Estimates from a network trained on simulations for materials that may not exist (not calculations).

Calculations on amorphous silicon boron oxynitride (Si₀.₈₄B₀.₁₆O₁.₂₅₇N₀.₄₄₂) with ML-r2SCAN with HSE06's shift (remark: a learned potential made the glass; this method failed a lab check) yield an estimated Tauc gap of 5.58 eV. With ML-r2SCAN with HSE06's shift, we obtain for amorphous Si95La5 oxynitride with 25% N (remark: a learned potential made the glass; this method failed a lab check) an estimated Tauc gap of 5.50 eV. Calculations on a-Te₀.₆₈Ti₀.₁₄La₀.₁Sn₀.₀₈O₁.₉₅ with ML-r2SCAN with HSE06's shift (remark: a learned potential made the glass; this method failed a lab check) yield an estimated Tauc gap of 3.62 eV. Calculations on amorphous Sb26Ge32Te42 with ML-r2SCAN with HSE06's shift (remark: a learned potential made the glass; this method failed a lab check) yield an estimated Tauc gap of 0.36 eV. Calculations on a-In₀.₅₁Te₀.₃₃Ge₀.₁₆ with ML-r2SCAN with HSE06's shift (remark: a learned potential made the glass; this method failed a lab check) yield an estimated Tauc gap of 0.27 eV. Calculations on a-Ca₀.₉₂P₀.₀₈Ox with ML-r2SCAN with HSE06's shift (remark: a learned potential made the glass; this method failed a lab check) yield an estimated Tauc gap of 4.47 eV. Calculations on a-Ta₀.₉₂Sr₀.₀₈Ox with ML-r2SCAN with HSE06's shift (remark: a learned potential made the glass; this method failed a lab check) yield an estimated Tauc gap of 4.67 eV. Calculations on a-SiTiHfOx (Si:Ti:Hf = 84:11:5) with ML-r2SCAN with HSE06's shift (remark: a learned potential made the glass; this method failed a lab check) yield an estimated Tauc gap of 5.01 eV. Calculations on a-Pb₀.₅₁Ga₀.₄₉O₁.₂₅ with ML-r2SCAN with HSE06's shift (remark: a learned potential made the glass; this method failed a lab check) yield an estimated Tauc gap of 3.01 eV. With ML-r2SCAN with HSE06's shift, we obtain for amorphous Ga41Ti31Co28 oxide (remark: a learned potential made the glass; this method failed a lab check) an estimated Tauc gap of 4.11 eV. With ML-r2SCAN with HSE06's shift, we obtain for amorphous Ge17P8Te36S39 (remark: a learned potential made the glass; this method failed a lab check) an estimated Tauc gap of 0.98 eV. With ML-r2SCAN with HSE06's shift, we obtain for a-Ta₀.₉Y₀.₁Ox (remark: a learned potential made the glass; this method failed a lab check) an estimated Tauc gap of 4.69 eV. Calculations on a-Ta₀.₇₂Zr₀.₁₅Bi₀.₁₃O₂.₂₉ with ML-r2SCAN with HSE06's shift (remark: a learned potential made the glass; this method failed a lab check) yield an estimated Tauc gap of 4.49 eV. Calculations on a-Se₀.₆₃P₀.₂₁Te₀.₁₆ with ML-r2SCAN with HSE06's shift (remark: a learned potential made the glass; this method failed a lab check) yield an estimated Tauc gap of 1.19 eV. Calculations on amorphous Si34Pb23Se43 with ML-r2SCAN with HSE06's shift (remark: a learned potential made the glass; this method failed a lab check) yield an estimated Tauc gap of 1.32 eV. With ML-r2SCAN with HSE06's shift, we obtain for a-Al₀.₃₄Sr₀.₂₆Y₀.₂₂Si₀.₁₈O₁.₄₆ (remark: a learned potential made the glass; this method failed a lab check) an estimated Tauc gap of 5.70 eV. Calculations on a-Sr₀.₇₇Si₀.₂₃Ox with ML-r2SCAN with HSE06's shift (remark: a learned potential made the glass; this method failed a lab check) yield an estimated Tauc gap of 4.59 eV. With ML-r2SCAN with HSE06's shift, we obtain for a-S₀.₅₂Ge₀.₃₅Si₀.₁₃ (remark: a learned potential made the glass; this method failed a lab check) an estimated Tauc gap of 1.41 eV. Calculations on a-Y₀.₄₈Si₀.₄₁Ca₀.₁₁O₁.₆₅ with ML-r2SCAN with HSE06's shift (remark: a learned potential made the glass; this method failed a lab check) yield an estimated Tauc gap of 6.10 eV. Calculations on a-Te₀.₄₇Nb₀.₃₈Ta₀.₁₅O₂.₂₆ with ML-r2SCAN with HSE06's shift (remark: a learned potential made the glass; this method failed a lab check) yield an estimated Tauc gap of 3.75 eV. Calculations on a-Pb₀.₅₉Ti₀.₄₁O₁.₄₁ with ML-r2SCAN with HSE06's shift (remark: a learned potential made the glass; this method failed a lab check) yield an estimated Tauc gap of 3.36 eV. Calculations on a-S₀.₆₄As₀.₂₂Ti₀.₁₄ with ML-r2SCAN with HSE06's shift (remark: a learned potential made the glass; this method failed a lab check) yield an estimated Tauc gap of 1.77 eV. With ML-r2SCAN with HSE06's shift, we obtain for amorphous Si47Ge35Al18 oxide (remark: a learned potential made the glass; this method failed a lab check) an estimated Tauc gap of 5.40 eV. With ML-r2SCAN with HSE06's shift, we obtain for a-Se₀.₄₈Ge₀.₃₈As₀.₀₉S₀.₀₅ (remark: a learned potential made the glass; this method failed a lab check) an estimated Tauc gap of 1.20 eV.